Estimated by a model fitted to DFT

## C2/m Ta2Te3(20-1) on P-3m1 ZrTe2(0001)
ML-predicted r2SCAN+rVV10 results
ideal work of separation: 0.3 J m⁻²

## Ta₅B₆ (010)/Si (111) stack
ML-predicted r2SCAN+rVV10 results
remark: this method failed a lab check: work of separation
ideal work of separation: 3.5 J m⁻²

## Fe₃Al₂Si₄ (010)/TiTe₂ (0001) stack
ML-predicted r2SCAN+rVV10 results
ideal work of separation: 1.1 J m⁻²

## ZrS₃ (001)/ZnGeN₂ (010) stack
ML-predicted r2SCAN+rVV10 results
ideal work of separation: 0.3 J m⁻²

## La (001) bonded to AlF₃ (011̄2) (rhombohedral trifluoride type)
ML-predicted r2SCAN+rVV10 results
remark: this method failed a lab check: a work of adhesion's change between two substrates
ideal work of separation: 1 J m⁻²

## Pnma SrNbO3(010) on P4/nmm ZrSiS(001)
ML-predicted r2SCAN+rVV10 results
ideal work of separation: 1.3 J m⁻²

## Ti₂O (0001)/SiC (111)B (F4̄3m) stack
ML-predicted r2SCAN+rVV10 results
remark: this method failed a lab check: work of separation
ideal work of separation: 6.6 J m⁻²

## P63/mcm Y5Ge3(0001) on P-62m CaAgP(10-10)
ML-predicted r2SCAN+rVV10 results
remark: this method failed a lab check: work of separation
ideal work of separation: 2.4 J m⁻²

## P21/m HfTe3(001) on Pm-3m YAg(100)
ML-predicted r2SCAN+rVV10 results
ideal work of separation: 2.3 J m⁻²

## KI (110)/ferroelectric orthorhombic HfO₂ (110) stack
ML-predicted r2SCAN+rVV10 results
ideal work of separation: 0.7 J m⁻²

## V₂C (110)/BaF₂ (110) stack
ML-predicted r2SCAN+rVV10 results
remark: this method failed a lab check: work of separation
ideal work of separation: 1.3 J m⁻²

## NdCd (100)/P (010) stack
ML-predicted r2SCAN+rVV10 results
remark: this method failed a lab check: work of separation
ideal work of separation: 2.2 J m⁻²

## Cu (110)/CoSn₂ (110) stack
ML-predicted r2SCAN+rVV10 results
ideal work of separation: 2.3 J m⁻²

## FeRh (110)/Sc₃InN (110) stack
ML-predicted r2SCAN+rVV10 results
ideal work of separation: 2.4 J m⁻²

## Ti₈Se₃ (201̄)/Al (110) stack
ML-predicted r2SCAN+rVV10 results
ideal work of separation: 3.5 J m⁻²

## CoAl (110) bonded to LiNbO₃ (112̄0) (lithium niobate type)
ML-predicted r2SCAN+rVV10 results
remark: this method failed a lab check: a work of adhesion's change between two substrates
ideal work of separation: 1.4 J m⁻²

## InGaSb₂ (100) [zincblende (110)]/MgF₂ (100) stack
ML-predicted r2SCAN+rVV10 results
ideal work of separation: 0.2 J m⁻²

## P4/mmm TiAl(001) on Fd-3m ZnGa2O4(100)
ML-predicted r2SCAN+rVV10 results
remark: this method failed a lab check: work of separation
ideal work of separation: 4.3 J m⁻²

## TaTe₂ (201̄)/TiAl₃ (001) stack
ML-predicted r2SCAN+rVV10 results
ideal work of separation: 1.3 J m⁻²

## Ni₃Si (110)/Ti₂C (110) stack
ML-predicted r2SCAN+rVV10 results
ideal work of separation: 5.2 J m⁻²

## Au (100)/Ti₃AlC (111) stack
ML-predicted r2SCAN+rVV10 results
ideal work of separation: 4 J m⁻²

## Fm-3m ZrC(100) on Fm-3m Na2S(110)
ML-predicted r2SCAN+rVV10 results
remark: this method failed a lab check: work of separation
ideal work of separation: 0.7 J m⁻²

## bcc W (111)/Sr₂NI (0001) stack
ML-predicted r2SCAN+rVV10 results
remark: this method failed a lab check: work of separation
ideal work of separation: 0.6 J m⁻²

## NiS (112̄0)/YPtSb (110) stack
ML-predicted r2SCAN+rVV10 results
remark: this method failed a lab check: work of separation
ideal work of separation: 1.5 J m⁻²

## NdGaO₃ (001)/SrCN₂ (011̄2) stack
ML-predicted r2SCAN+rVV10 results
ideal work of separation: 1.5 J m⁻²

## Al (100)/SnSe (100) (Pnma) stack
ML-predicted r2SCAN+rVV10 results
remark: this method failed a lab check: work of separation
ideal work of separation: 0.6 J m⁻²

## RuAs₂ (101)/GaSb (110) stack
ML-predicted r2SCAN+rVV10 results
ideal work of separation: 1.4 J m⁻²

## KLaO₂ (101̄4)/CuSbS₂ (001) stack
ML-predicted r2SCAN+rVV10 results
ideal work of separation: 0.6 J m⁻²

## Sr (111) bonded to Ti-ended PbTiO₃ (100) (tetragonal perovskite type)
ML-predicted r2SCAN+rVV10 results
remark: this method failed a lab check: a work of adhesion's change between two substrates
ideal work of separation: 2.3 J m⁻²

## Ta₂Ni (101)/Pb (100) stack
ML-predicted r2SCAN+rVV10 results
ideal work of separation: 2.6 J m⁻²

## TiRu (100)/HfTe₂ (0001) stack
ML-predicted r2SCAN+rVV10 results
ideal work of separation: 1.7 J m⁻²

## TmTl (110)/Nb₃Si (110) stack
ML-predicted r2SCAN+rVV10 results
ideal work of separation: 2.9 J m⁻²